| formula | functional | remark | work of adhesion [J/m²] |
|---|---|---|---|
| bilayer MnI₂ | ML-r2SCAN+rVV10 | this method failed a lab check | 0.198 |
| bilayer BiSO4(OH) | ML-r2SCAN+rVV10 | this method failed a lab check | 0.375 |